Surrogate-model predictions

ML-estimated r²SCAN+rVV10 run on Fm-3m Ca(111) on C2/m TiO(001) finished: work of separation = 2.16 J/m²
ML-estimated r²SCAN+rVV10 run on tetragonal FePt (101)/trigonal TiSe2 (0001) stack finished: work of separation = 1.09 J/m²
ML-estimated r²SCAN+rVV10 run on orthorhombic YCuS2 (100)/cubic BaZrO3 (100) stack finished: work of separation = 0.86 J/m²
ML-estimated r²SCAN+rVV10 run on bcc Li (111)/cubic NbRuSb (110) stack (remark: this method failed a lab check: work of separation) finished: work of separation = 2.03 J/m²
ML-estimated r²SCAN+rVV10 run on R-3m Ba2NF(01-12) on Cmcm CaSO4(100) finished: work of separation = 0.44 J/m²
ML-estimated r²SCAN+rVV10 run on P63/mmc Nb4AlC3(0001) on P-6m2 MoC(11-20) finished: work of separation = 4.74 J/m²
ML-estimated r²SCAN+rVV10 run on Fd-3m YNi2(100) on P63/mmc Ti2AlN(0001) finished: work of separation = 4.06 J/m²
ML-estimated r²SCAN+rVV10 run on CsCl-type NdCd (111)/monoclinic ZrSe3 (001) stack (remark: this method failed a lab check: work of separation) finished: work of separation = 1.85 J/m²
ML-estimated r²SCAN+rVV10 run on ε-TaN-type TaN (11−20)–Al3Sc (111) interface (remark: this method has passed no lab check, and failed one on pairs that react) finished: work of separation = 2.18 J/m²
ML-estimated r²SCAN+rVV10 run on Rh(001) on TaB(101) (CrB structure) (remark: this method has passed no lab check, and failed one on pairs that react) finished: work of separation = 5.21 J/m²
ML-estimated r²SCAN+rVV10 run on orthorhombic Fe3Al2Si4 (010)/orthorhombic P2O5 (100) stack (remark: this method failed a lab check: work of separation) finished: work of separation = 0.85 J/m²
ML-estimated r²SCAN+rVV10 run on CrB-type NiB (010)/trigonal CaZn2P2 (0001) stack (remark: this method failed a lab check: work of separation) finished: work of separation = 1.26 J/m²
ML-estimated r²SCAN+rVV10 run on cubic TiN (100)/SnSe (111) [Cmcm] stack (remark: this method failed a lab check: work of separation) finished: work of separation = 0.91 J/m²
ML-estimated r²SCAN+rVV10 run on Pmc21 ScAlN2(100) [wurtzite (11-20)] on R-3m BaNiF6(11-20) finished: work of separation = 2.72 J/m²
ML-estimated r²SCAN+rVV10 run on cubic YSe (100)/fcc Pd (111) stack finished: work of separation = 3.13 J/m²
ML-estimated r²SCAN+rVV10 run on monoclinic CuAl (10-1)/antiperovskite Ti3AlN (111) stack finished: work of separation = 3.18 J/m²